Machine-learning estimates for real and hypothetical materials:

ML-r²SCAN+rVV10 with HSE06 band edges run on Y(0001) on BN(0001) (layered boron nitride structure) finished: Schottky barrier to the conduction band = 1.74 eV
ML-r2SCAN meta-GGA run on Ca3Co2PdIn2Sn (010) surface in Amm2 finished: electron work function = 3.33 eV
ML-r²SCAN+rVV10 on a learned potential's paths run on CsTaOCl4 in C2, Cl migration by the vacancy mechanism, charge: 2, path: the easiest finished: barrier height for migration = 0.60 eV
ML-r²SCAN with HSE06's shift run on amorphous Ta22Ba78 (remark: a learned potential made the glass; this method failed a lab check) finished: predicted Tauc gap = 2.05 eV
ML-r²SCAN+rVV10 run on Sr6NiBi6Pt6 in Ima2 finished: bulk modulus K = 69 GPa
ML-r2SCAN meta-GGA run on Ca2Y3Zn4 in P21/c finished: predicted E_gap = 0.00 eV
ML-r2SCAN meta-GGA run on a-SiO2/a-HfO2 (oxide layer: 75% B + 25% Lu) (remark: a learned potential made the glass; this method failed a lab check; the HfO2 is largely crystalline) finished: Vth change = -0.185 V
ML-r²SCAN+rVV10 run on melt-quenched amorphous Ti0.46Hf0.32Nb0.18Sc0.04O2.07 (remark: a learned potential made the glass) finished: dens. = 5.88 g cm⁻³
ML-r2SCAN meta-GGA run on SrY2Ge6Pd15 in P3m1 finished: plasma frequency = 2.98 eV
ML-HSE06 + spin-orbit coupling run on In0.4375Al0.5625As0.375P0.625/ZnS1−xTex (x = 0.25) interface, coherently strained to (001)-oriented GaAs (remark: this method failed a lab check) finished: valence-band offset (In0.4375Al0.5625As0.375P0.625 minus ZnS0.75Te0.25) = 0.19 eV
ML-r2SCAN meta-GGA run on Y3ScC2 in C2/m finished: predicted E_gap = 0.00 eV
ML-r2SCAN meta-GGA run on Ca2PdGe in Amm2 (remark: without LO-TO splitting) finished: highest optical phonon frequency at Γ = 227 cm⁻¹
ML-HSE06 hybrid DFT run on Li2MgBr4 in Cmmm, Mn atom occupying a Mg lattice site (Mn(Mg)) (remark: further charges may be stable) finished: transition level ε(+/0) measured from the VBM = 0.96 eV
ML-r2SCAN meta-GGA run on melt-quenched amorphous tantalum tungsten oxynitride (Ta0.96W0.04O1.534N0.657) (remark: a learned potential made the glass) finished: ε(0) = 23.5
ML-r²SCAN+rVV10 with HSE06 band edges run on (NO2)W2F13 in P-1, F vacancy (V(F)) (remark: further charges may be stable) finished: transition level ε(0/−) measured from the VBM = 5.45 eV
ML-r2SCAN meta-GGA run on NaMgZnH5 in R-3m finished: high-frequency relative permittivity = 3.44